Rough figures, taken from calculations and perturbed at random

Formula; Space group; Case; Method; Remark; Result
silicon; -; Bi on the Si sublattice adjacent to the Si monovacancy; approximate HSE06; -; complex binding energy, Bi_Si(+1) + v_Si(-1) → Bi_Si–v_Si(0) 1.97 eV
β-Si3N4; -; complex of an Al atom occupying a Si site and a H interstitial; approximate HSE06; -; binding energy (positive if they attract) (Fermi level at the valence band's top) 0.09 eV
baddeleyite-type HfO2; -; Ba on Hf's site next to F on O's site; approximate HSE06; -; binding energy (positive if they attract) (Ba_Hf(-2) + F_O(+1) → Ba_Hf–F_O(-1)) 0.96 eV
anatase TiO2; -; F_O-Y_Ti complex; approximate HSE06; -; charge-conserving binding energy for F_O(+1) + Y_Ti(0) → F_O–Y_Ti(+1) 0.34 eV
Hf0.5Zr0.5O2 in hafnia's polar orthorhombic form, with Hf and Zr in alternate (001) planes; -; one C atom in place of a host O atom next to one Ti atom in place of a host Hf atom; approximate HSE06; -; neutral binding energy 1.04 eV
4H-SiC; P63mc; vanadium (V, which isn't a vacancy) on Si's site next to interstitial F; approximate DFT-HSE06; -; binding energy of the complex for (vanadium(Si)–Fᵢ)• from vanadium(Si)× + Fᵢ• (> 0 is attractive) 1 eV
bixbyite In2O3; -; Zn on In's site next to a vacancy of In; approximate HSE06; Zn_In–v_In(-4) may not be converged; binding energy (positive if they attract) (Zn_In(-1) + v_In(-3) → Zn_In–v_In(-4)) -0.84 eV
HfSiO4; I41/amd; complex of an Al atom occupying a Si site and a H interstitial; approximate HSE06; -; binding energy when E_F lies at the valence band's top 0.37 eV
diamond; -; complex of one P atom in place of a host C atom and Si on the C sublattice at nearest-neighbour separation; approximate HSE06; -; complex binding energy for total charge +1 -1.77 eV
hexagonal La2O3; P-3m1; Hf substituting for La next to substitutional Sr on the La sublattice; approximate HSE06; a level of Hf_La(0) may be missing; binding energy, neutral complex from neutral partners 4.4 eV
h-BN; P63/mmc; nearest-neighbor pair of a B vacancy and Mg at a B site; approximate HSE06; "Mg_B–v_B(-2) may not be converged; Mg_B–v_B can rearrange into a lower defect; v_B can rearrange into a lower defect"; binding energy (positive if they attract) (Mg_B(-1) + v_B(-1) → Mg_B–v_B(-2)) 1.6 eV
wurtzite AlN; -; nearest-neighbor pair of a N vacancy and Zr at an Al site; approximate HSE06; -; energy released by the reaction Zr_Al(+1) + v_N(+2) → Zr_Al–v_N(+3) -1.06 eV
zinc-blende GaAs; F-43m; S on As's site next to Se on As's site; approximate HSE06; the host may rearrange around S_As–Se_As(0); binding energy (positive if they attract) (S_As(+1) + Se_As(+1) + 2 e⁻ → S_As–Se_As(0)) 0.4 eV
α-quartz SiO2; P3221; C on O's site next to C on Si's site; approximate HSE06; -; binding energy with pair and constituents neutral 3 eV
sinoite (Si2N2O); -; P in place of one Si atom beside a C_N substitution; approximate HSE06; -; pair binding energy for a Fermi level at mid-gap 1.67 eV
alpha-Al2O3; -; nearest-neighbour configuration of the Zr-on-Al substitution and Si on the Al sublattice; approximate HSE06; -; binding energy of the +2 complex -0.71 eV
β-Ga2O3; C2/m; S occupying one O site and the Li_i defect side by side; approximate HSE06; "S_O–Li_i(+5) may not be converged; S_O(+4) may not be converged; the host may rearrange around S_O(+4)"; complex binding energy for total charge +5 -1.05 eV
m-ZrO2; -; Si_Zr-V_Zr complex; approximate HSE06; "the host may rearrange around Si_Zr–v_Zr(0); the host may rearrange around v_Zr(0); v_Zr can rearrange into a lower defect"; complex binding energy, Si_Zr(0) + v_Zr(0) → Si_Zr–v_Zr(0) 0.84 eV
zinc-blende CdTe; -; vacancy left by a missing Te atom and P on the Te sublattice on neighbouring sites; approximate HSE06; -; binding energy of the complex formed via P_Te(-1) + v_Te(+2) → P_Te–v_Te(+1) 0.77 eV
crystalline InGaZnO4, with Ga and Zn ordered in rows; -; single Zn vacancy and Hf at a site normally held by In side by side; approximate HSE06; -; binding energy (positive if they attract) (Hf_In(+1) + v_Zn(-2) → Hf_In–v_Zn(-1)) 0.99 eV